# Approximate values from a learned model

compound & method & remark & work of separation [J/m²] \\
\hline
YF$_3$(010) on top of Si(100) & ML-r2SCAN+rVV10 & this method failed a lab check & 0.47 \\
TiN(100) on top of RhF$_3$(01$\bar{1}$2) & ML-r2SCAN+rVV10 & this method failed a lab check & 2.42 \\
TbMg(110) on top of hexagonal CdS(11$\bar{2}$0) & ML-r2SCAN+rVV10 & this method failed a lab check & 1.94 \\
Fm-3m Ba2MgWO6(110) on F-43m CdTe(110) & ML-r2SCAN+rVV10 & this method failed a lab check & 0.49 \\
I4/mmm Rb2HgO2(001) on R-3m AgScO2(01-12), fit 2 & ML-r2SCAN+rVV10 & this method failed a lab check & 0.35 \\
Nb$_3$B$_2$(110) on top of Sr$_3$SnO(110) & ML-r2SCAN+rVV10 & this method failed a lab check & 1.51 \\
trigonal La$_2$O$_3$(0001) on top of Cu$_3$Au(100) & ML-r2SCAN+rVV10 & this method failed a lab check & 1.35 \\
Cs$_2$Se$_3$(010) on top of MgAl$_2$O$_4$(110) & ML-r2SCAN+rVV10 & this method failed a lab check & 0.57 \\
In$_2$Ge$_2$O$_7$(010) on top of AlAs(110) & ML-r2SCAN+rVV10 & this method failed a lab check & 1.71 \\
Sr$_2$Si(001) on top of NaMgF$_3$(001) & ML-r2SCAN+rVV10 & this method failed a lab check & 0.69 \\
LuIr$_2$(111) on top of ZnTe(111)A, fit 3 & ML-r2SCAN+rVV10 & this method failed a lab check & 2.10 \\
CuBr(110) on top of Cu(100), fit 2 & ML-r2SCAN+rVV10 & this method failed a lab check & 1.19 \\
P63/mcm Ti5Si3(10-10) on Fddd RuAl2(001) & ML-r2SCAN+rVV10 & this method failed a lab check & 4.04 \\
Mo$_2$N(100) on top of InVO$_4$(010) & ML-r2SCAN+rVV10 & this method failed a lab check & 1.97 \\
P-4m2 HgCdTe2(100) [zincblende (110)] on F-43m BeS(100) & ML-r2SCAN+rVV10 & this method failed a lab check & 0.36 \\
cubic HfO$_2$(110) on top of NbAs(001), fit 2 & ML-r2SCAN+rVV10 & this method failed a lab check & 2.58 \\
SrGa$_4$(112) on top of BeF$_2$(10$\bar{1}$1) & ML-r2SCAN+rVV10 & this method failed a lab check & 0.57 \\
AgCl(100) on top of Sr$_2$Si(001), fit 2 & ML-r2SCAN+rVV10 & this method failed a lab check & 1.57 \\
LaMg$_3$(110) on top of CoB(110) & ML-r2SCAN+rVV10 & this method failed a lab check & 3.31 \\
Fm-3m CaS(100) on R-3m RbYS2(10-14) & ML-r2SCAN+rVV10 & this method failed a lab check & 0.81 \\
Fm-3m CoSi2(111) on P63mc ZnO(11-20) & ML-r2SCAN+rVV10 & this method failed a lab check & 2.05 \\
P21/m HfS3(001) on R-3m CaCN2(01-12), fit 2 & ML-r2SCAN+rVV10 & this method failed a lab check & 0.30 \\
ErMg(100) on top of Gd$_3$GaO$_6$(110) & ML-r2SCAN+rVV10 & this method failed a lab check & 1.96 \\
Sr$_3$BiN(110) on top of PdSe(110) & ML-r2SCAN+rVV10 & this method failed a lab check & 1.38 \\